1. Nb2V6Sn3Mo (space group P-3m1), (0001) surface: ML-r2SCAN meta-GGA E_surf 1.93 J m-2
2. tetragonal Nb₂FeNaO₆ (201) surface (space group P4₂/nmc): ML-r2SCAN meta-GGA E_surf 1.09 J m-2
3. monoclinic VCaO₃F (102̄) surface (space group P2₁/m): ML-r2SCAN meta-GGA E_surf 0.51 J m-2
4. trigonal W₃Ni₁₀Nb₂Ta₄Zr₇ (101̄2) surface (space group P3): ML-r2SCAN meta-GGA E_surf 2.49 J m-2